Estimates for ideal, clean interfaces

{"compound": "CsCl-type TbZn(110) deposited on cubic GaN(110)", "method": "surrogate r2SCAN+rVV10", "remark": "this method failed a lab check: work of separation", "ideal work of separation [J m⁻²]": 2.46}
{"compound": "rhombohedral KLaO2(10-14) deposited on cubic FeS2(100)", "method": "surrogate r2SCAN+rVV10", "ideal work of separation [J m⁻²]": 0.68}
{"compound": "orthorhombic GeSe(100) deposited on rhombohedral KErTe2(10-14)", "method": "surrogate r2SCAN+rVV10", "ideal work of separation [J m⁻²]": 0.44}
{"compound": "bcc Ra(110) deposited on TiSi2(001) (Cmcm)", "method": "surrogate r2SCAN+rVV10", "ideal work of separation [J m⁻²]": 1.28}
{"compound": "tetragonal TiAl3(001) deposited on cubic TmMg(110)", "method": "surrogate r2SCAN+rVV10", "ideal work of separation [J m⁻²]": 2.74}
{"compound": "cubic PtP2(110) deposited on tetragonal CuAlSe2(110)", "method": "surrogate r2SCAN+rVV10", "ideal work of separation [J m⁻²]": 1.53}
{"compound": "P63/mmc Ti3AlC2(0001) on P-3m1 Mg3Sb2(0001)", "method": "surrogate r2SCAN+rVV10", "remark": "this method failed a lab check: work of separation", "ideal work of separation [J m⁻²]": 2.21}
{"compound": "trigonal PtSe2(0001) deposited on tetragonal FePt(001)", "method": "surrogate r2SCAN+rVV10", "ideal work of separation [J m⁻²]": 2.06}